Estimates for ideal, clean interfaces

| Compound | Theory | Remark | Work of separation [J/m²] |
|---|---|---|---|
| Fm-3m NdTe(100) on Pnna GeAsSe(001) | ML-predicted r2SCAN+rVV10 | this method failed a lab check: work of separation | 0.7 |